Estimates for ideal, clean interfaces

surrogate r2SCAN+rVV10 gives orthorhombic Mg2SiO4 (100) covered by post-perovskite CaPtO3 (011) a work of separation of 1.32 J/m².
surrogate r2SCAN+rVV10 gives tetragonal Co2B (101) covered by γ-Ni (111) a work of separation of 3.73 J/m².
surrogate r2SCAN+rVV10 predicts that P21/m TaS3(10-1) on Cmcm ZrSi2(010) has a work of separation of 1.99 J/m².
surrogate r2SCAN+rVV10 gives cubic BaNbO3 (100) covered by cubic V3Sb (110) a work of separation of 3.81 J/m².